Hf10C6As5 [P-6m2, no. 187]
functional: ML-DFT (r2SCAN)
cohesive energy: 6.95 eV/atom

Mg3Ti2Mn3Ni6Ge10 [Immm]
functional: ML-DFT (r2SCAN)
cohesive energy: 4.15 eV/atom

RhPd2Zn3Ca3 [P4/mmm, no. 123]
functional: ML-DFT (r2SCAN)
cohesive energy: 3.25 eV/atom

AuCu9Pd2 [P-1, no. 2]
functional: ML-DFT (r2SCAN)
cohesive energy: 3.95 eV/atom